Approximate values from a learned model for real and hypothetical materials (not calculations):

## Dy6Pa3NiMoO22 (P-1)
ML-DFT (r2SCAN) results
energy separation to the next conduction band of the same spin: 0.99 eV

## Na₅Cr(SbO₄)₂F₂ (P3̄)
ML-r2SCAN+U results
energy separation to the next conduction band of the same spin: 0.80 eV

## Bi₃Mn₂O₆Cl (P2/c)
ML-r2SCAN+U+rVV10 results
energy separation to the next conduction band of the same spin: 0.36 eV

## CrPb₃Sb₂(PO₄)₆ (P1)
ML-r2SCAN+U results
energy separation to the next conduction band of the same spin: 1.00 eV